Estimates from a network trained on simulations for known or invented materials (not simulated directly):

1. Sn3AsTeSe in P21/m, no. 11: ML-r2SCAN+rVV10 heat of formation -0.22 eV/atom
2. CuZn(110) on top of SiC(10−10) (4H type): ML-r2SCAN+rVV10 (remark: this method failed a lab check) W_sep 2.66 J m-2
3. amorphous Si59Cu34Al7 oxynitride with 47% N: ML-r2SCAN with HSE06's shift (remark: a learned potential made the glass; this method failed a lab check) estimated Tauc bandgap Eg 3.89 eV
4. BiSc4Te3 in I4/mmm, no. 139, (112)-oriented surface: ML-r2SCAN+rVV10 electron work function 3.31 eV
5. Sr3MgPtO6 in R-3c, no. 167, V_O defect: ML-HSE06 hybrid DFT (remark: further charges may be stable) (+/0) defect level above the top of the valence band 1.29 eV
6. Cd0.3125Mg0.6875S0.9375Se0.0625/Ge0.90625Sn0.09375 on GaAs(001): ML-HSE06 + SOC (remark: this method failed a lab check) conduction band offset of the second layer with respect to the first layer -0.22 eV
7. GdHfBi in R-3m, no. 166: ML-GGA-PBEsol electron-phonon resistivity at 300 K 69 μΩ cm
8. Ba4Au3In in Pmmm, no. 47: ML-r2SCAN meta-GGA ħω_p 3.93 eV
9. ZrSnGe in Cmcm, no. 63, (112)-oriented surface: ML-r2SCAN meta-GGA electron work function 4.25 eV
10. C6H10NNaO9S in P-1, no. 2: ML-r2SCAN+rVV10 heat of formation -0.82 eV/atom
11. OsTi electrode on a-Al2O3: ML-r2SCAN meta-GGA (remark: a learned potential made the glass) rigid work of separation 3.05 J m-2
12. Mg2SnS4 in Pnma: ML-r2SCAN meta-GGA r2SCAN high-frequency relative permittivity 5.07